Machine-learning estimates for possibly hypothetical materials (not first-principles results):

According to ML-r2SCAN+rVV10, Li2SiGeSe4 (space group No. 8) has a density of states effective mass of holes of 2.12 m₀.
At the ML-DFT-r2SCAN level, Ra3MgNb8Cu8O32 (space group C2) shows a density of states effective mass of holes of 7.5 m₀.
At the ML-r2SCAN+U level, ZnCoF5 (space group P-1) shows a density of states effective mass of holes of 8.9 m₀.
At the ML-DFT-r2SCAN level, AgRuAsS2 (space group No. 36) shows a density of states effective mass of holes of 1.56 m₀.
According to ML-r2SCAN+rVV10, Mg2TeSe (space group No. 123) has a density of states effective mass of holes of 1.91 m₀.
At the ML-r2SCAN+rVV10 level, Cs2Sr3Sn2S8 (space group P-1) shows a density of states effective mass of holes of 4.9 m₀.
At the ML-DFT-r2SCAN level, CsTaV2O8 (space group Pnma) shows a density of states effective mass of holes of 11.5 m₀.
According to ML-DFT-r2SCAN, Rb2Li3GaO4 (space group No. 166) has a density of states effective mass of holes of 7.9 m₀.
At the ML-r2SCAN+rVV10 level, Cs4La4Te4Se3O (space group No. 13) shows a density of states effective mass of holes of 2.02 m₀.
According to ML-DFT-r2SCAN, SmMgW2O8 (space group No. 148) has a density of states effective mass of holes of 12.0 m₀.
At the ML-DFT-r2SCAN level, Pr2ZrS5 (space group No. 62) shows a density of states effective mass of holes of 0.66 m₀.
At the ML-DFT-r2SCAN level, Na5GaSe4 (space group No. 40) shows a density of states effective mass of holes of 2.11 m₀.